Approximate values from a learned model for possibly hypothetical materials (not calculations)

the VTe2/ML WSSe (Se side down) contact was studied in ML-r2SCAN+rVV10, where its unrelaxed work of separation equals 0.3 J/m².